Machine-learning estimates, not calculations

Q: What does ML-estimated r²SCAN+rVV10 give for NaF(100) [Fm$\bar{3}$m]/KBrO$_{3}$(11$\bar{2}$0) [R3m]?
A: The work of separation is 0.3 J/m².

Task: estimate the ML-estimated r²SCAN+rVV10 result for Bi$_{2}$O$_{2}$Te(103) [I4/mmm]/RbSmO$_{2}$(10$\bar{1}$4) [R$\bar{3}$m].
Answer: work of separation 0.7 J/m²

Q: What does ML-estimated r²SCAN+rVV10 give for NiB(111) [Cmcm]/SrRuO$_{3}$(010) [Pnma]?
A: The work of separation is 2.5 J/m².

Task: estimate the ML-estimated r²SCAN+rVV10 result for ScGe(001) [Cmcm]/TmMg(100) [Pm$\bar{3}$m].
Answer: work of separation 2.4 J/m²

Q: What does ML-estimated r²SCAN+rVV10 give for Pt$_{2}$Si(101) [I4/mmm]/Mo$_{3}$Si(111) [Pm$\bar{3}$n]?
A: The work of separation is 4.4 J/m².

Q: What does ML-estimated r²SCAN+rVV10 give for the Mg(0001)–HfSiO$_{4}$(100) (zircon structure) interface (remark: this method failed a lab check: a work of adhesion's change between two substrates)?
A: The work of separation is 0.8 J/m².

Q: What does ML-estimated r²SCAN+rVV10 give for Ni$_{3}$B(001) [Pnma]/Ag(100) [Fm$\bar{3}$m]?
A: The work of separation is 2.7 J/m².

Q: What does ML-estimated r²SCAN+rVV10 give for CrB$_{4}$(100) [Pnnm]/Si(110) [Fd$\bar{3}$m] (remark: this method failed a lab check: work of separation)?
A: The work of separation is 3.7 J/m².

Q: What does ML-estimated r²SCAN+rVV10 give for TaN(100) [Fm$\bar{3}$m]/Tl(0001) [P6$_{3}$/mmc]?
A: The work of separation is 1 J/m².

Q: What does ML-estimated r²SCAN+rVV10 give for P42/mnm MnF2(100) on I4/mmm RbAgO(110)?
A: The work of separation is 0.5 J/m².

Task: estimate the ML-estimated r²SCAN+rVV10 result for Pm-3m YbIn(111) on P6/mmm NbAu2(10-10).
Answer: work of separation 3.2 J/m²

Task: estimate the ML-estimated r²SCAN+rVV10 result for PdCoO$_{2}$(0001) [R$\bar{3}$m]/Pd$_{2}$Ge(10$\bar{1}$0) [P$\bar{6}$2m].
Answer: work of separation 4 J/m²

Task: estimate the ML-estimated r²SCAN+rVV10 result for Pd(110) [Fm$\bar{3}$m]/Ni$_{3}$Si(110) [Pm$\bar{3}$m].
Answer: work of separation 4.7 J/m²

Q: What does ML-estimated r²SCAN+rVV10 give for Fm-3m ThP(100) on Pm-3m Ti3InN(100)?
A: The work of separation is 3.1 J/m².

Q: What does ML-estimated r²SCAN+rVV10 give for Pna21 ZnSiN2(100) on Pnma BaBr2(101)?
A: The work of separation is 0.8 J/m².

Q: What does ML-estimated r²SCAN+rVV10 give for Li(110) [Im$\bar{3}$m]/HfO$_{2}$(100) [P4$_{2}$/nmc] (remark: this method failed a lab check: work of separation)?
A: The work of separation is 1.5 J/m².

Task: estimate the ML-estimated r²SCAN+rVV10 result for Fm-3m Ni(100) on P-62m Pd2Si(11-21).
Answer: work of separation 4 J/m²

Task: estimate the ML-estimated r²SCAN+rVV10 result for NbPd$_{3}$(112) [I4/mmm]/BiGaO$_{3}$(010) [Pcca] (remark: this method failed a lab check: work of separation).
Answer: work of separation 1.5 J/m²

Task: estimate the ML-estimated r²SCAN+rVV10 result for FeAl$_{3}$Si$_{2}$(001) [Pbcn]/HfW$_{2}$(100) [Fd$\bar{3}$m].
Answer: work of separation 4.8 J/m²

Task: estimate the ML-estimated r²SCAN+rVV10 result for TiIr$_{3}$(100) [Pm$\bar{3}$m]/Si$_{3}$N$_{4}$(10$\bar{1}$0) [P31c] (remark: this method failed a lab check: work of separation).
Answer: work of separation 3.5 J/m²

Task: estimate the ML-estimated r²SCAN+rVV10 result for SnO$_{2}$(100) [P4$_{2}$/mnm]/TlAgTe(100) [Pnma].
Answer: work of separation 0.6 J/m²

Task: estimate the ML-estimated r²SCAN+rVV10 result for Nb$_{2}$Se$_{3}$(10$\bar{1}$) [P2$_{1}$/m]/SrMoO$_{4}$(101) [I4$_{1}$/a] (remark: this method failed a lab check: work of separation).
Answer: work of separation 0.5 J/m²

Q: What does ML-estimated r²SCAN+rVV10 give for Cd(0001) [P6$_{3}$/mmc]/Ni$_{3}$N(0001) [P6$_{3}$22]?
A: The work of separation is 2.7 J/m².

Q: What does ML-estimated r²SCAN+rVV10 give for Ru$_{7}$B$_{3}$(0001) [P6$_{3}$mc]/Ti(10$\bar{1}$0) [P6$_{3}$/mmc]?
A: The work of separation is 6.1 J/m².